Surrogate-model predictions

Calculations on P3221 SiO2(10-10) on P-3m1 BaMg2P2(0001) with ML-estimated r2SCAN+rVV10 yield an ideal work of separation of 1.98 J m-2. With ML-estimated r2SCAN+rVV10, we obtain for Imm2 Cu2GeTe3(010) on I4/mcm Mo5Ge3(110) an ideal work of separation of 2.15 J m-2. With ML-estimated r2SCAN+rVV10, we obtain for a film of Nb (110) [Im-3m] on Sr2TiO4 (001) [I4/mmm] (remark: this method failed a lab check: work of separation) an ideal work of separation of 1.57 J m-2. With ML-estimated r2SCAN+rVV10, we obtain for a film of GaAs (100) [F-43m] on CuAlO2 (01-12) [R-3m] an ideal work of separation of 0.79 J m-2. Calculations on a film of CeO2 (110) [Fm-3m] on BaO (100) [Fm-3m] with ML-estimated r2SCAN+rVV10 yield an ideal work of separation of 0.8 J m-2. With ML-estimated r2SCAN+rVV10, we obtain for a film of ThNi2 (0001) [P6/mmm] on ZrNi3 (0001) [P6_3/mmc] an ideal work of separation of 4.1 J m-2. With ML-estimated r2SCAN+rVV10, we obtain for Ni (111) on a Si-terminated Ti3SiC2 (0001) (312 MAX structure) substrate (remark: this method has passed no lab check, and failed one on pairs that react) an ideal work of separation of 4.8 J m-2. With ML-estimated r2SCAN+rVV10, we obtain for a film of NbAu2 (10-10) [P6/mmm] on Bi2O2Te (112) [I4/mmm] (remark: this method failed a lab check: work of separation) an ideal work of separation of 3 J m-2. Calculations on a film of BaTe (100) [Fm-3m] on BeTe (100) [F-43m] with ML-estimated r2SCAN+rVV10 yield an ideal work of separation of 0.62 J m-2. With ML-estimated r2SCAN+rVV10, we obtain for Zn (0001) on a B-terminated TiB2 (0001) (aluminium diboride structure) substrate (remark: this method has passed no lab check, and failed one on pairs that react) an ideal work of separation of 2.53 J m-2. With ML-estimated r2SCAN+rVV10, we obtain for a film of Pd2B (010) [Pnnm] on MgBe2N2 (10-11) [P-3m1] (remark: this method failed a lab check: work of separation) an ideal work of separation of 1.04 J m-2. With ML-estimated r2SCAN+rVV10, we obtain for Fm-3m Cu(111) on I4/mmm TaNi2(112) an ideal work of separation of 3.47 J m-2. Calculations on a film of ZrSi2 (021) [Cmcm] on MnPd (101) [P4/mmm] with ML-estimated r2SCAN+rVV10 yield an ideal work of separation of 3.11 J m-2. With ML-estimated r2SCAN+rVV10, we obtain for a film of Mg (10-10) [P6_3/mmc] on ScTe (10-10) [P6_3/mmc] an ideal work of separation of 0.51 J m-2. With ML-estimated r2SCAN+rVV10, we obtain for a film of LaLuO3 (100) [Pnma] on Na2Se (110) [Fm-3m] an ideal work of separation of 0.83 J m-2. With ML-estimated r2SCAN+rVV10, we obtain for P63/mmc LiO(10-10) on Pnma CuSbS2(001) an ideal work of separation of 0.37 J m-2.